Estimates for ideal, clean interfaces

Formula	Functional	Remark	Result
MoP (10$\bar{1}$0) [P$\bar{6}$m2]/Y$_2$BiO$_2$ (101) [I4/mmm]	estimated r2SCAN+rVV10	-	work of separation (WoS) 1.32 J/m^2
P63/mmc La(0001) on R-3m Ba3As2O8(0001)	estimated r2SCAN+rVV10	this method failed a lab check: work of separation	work of separation (WoS) 0.67 J/m^2
Nb$_3$B$_4$ (001) [Immm]/Mo$_2$N (001) [I4$_1$/amd]	estimated r2SCAN+rVV10	-	work of separation (WoS) 3.91 J/m^2
Fm-3m PbS(110) on Fm-3m Cs2TeCl6(110)	estimated r2SCAN+rVV10	-	work of separation (WoS) 0.28 J/m^2
PdTe (10$\bar{1}$0) [P6$_3$/mmc]/TbZn (110) [Pm$\bar{3}$m]	estimated r2SCAN+rVV10	-	work of separation (WoS) 2.11 J/m^2
Ta (110) [Im$\bar{3}$m]/NiAl (111) [Pm$\bar{3}$m]	estimated r2SCAN+rVV10	-	work of separation (WoS) 4.28 J/m^2
ZrGe$_2$ (021) [Cmcm]/Pt$_2$B (0001) [P6$_3$/mmc]	estimated r2SCAN+rVV10	-	work of separation (WoS) 3.09 J/m^2
TaSb$_2$ (20$\bar{1}$) [C2/m]/CaAg (111) [Cmcm]	estimated r2SCAN+rVV10	-	work of separation (WoS) 1.64 J/m^2
Be(0001) on CaO(001) (rock salt structure)	estimated r2SCAN+rVV10	this method failed a lab check: a work of adhesion's change between two substrates	interfacial cleavage energy 0.68 J/m^2
P-6m2 WC(11-20) on P63/mmc Ti2GaN(0001)	estimated r2SCAN+rVV10	-	work of separation (WoS) 5.16 J/m^2
Ba$_2$BiSbO$_6$ (01$\bar{1}$2) [R$\bar{3}$]/AuI (001) [P4$_2$/ncm]	estimated r2SCAN+rVV10	-	work of separation (WoS) 0.38 J/m^2
Ca$_2$SiO$_4$ (100) [Pnma]/BaTiO$_3$ (110) [P4mm]	estimated r2SCAN+rVV10	-	work of separation (WoS) 1.11 J/m^2
TaN (100) [Fm$\bar{3}$m]/Hf$_5$Ge$_3$ (10$\bar{1}$0) [P6$_3$/mcm]	estimated r2SCAN+rVV10	-	work of separation (WoS) 3.48 J/m^2
ZrTe (10$\bar{1}$0) [P$\bar{6}$m2]/MgTe (11$\bar{2}$0) [P6$_3$mc]	estimated r2SCAN+rVV10	this method failed a lab check: work of separation	work of separation (WoS) 0.24 J/m^2
C2/c BiVO4(11-1) on Pnma Ca2Si(100)	estimated r2SCAN+rVV10	-	work of separation (WoS) 1.7 J/m^2
Cs$_2$S$_3$ (110) [Cmc2$_1$]/AlP (111)A [F$\bar{4}$3m]	estimated r2SCAN+rVV10	-	work of separation (WoS) 0.52 J/m^2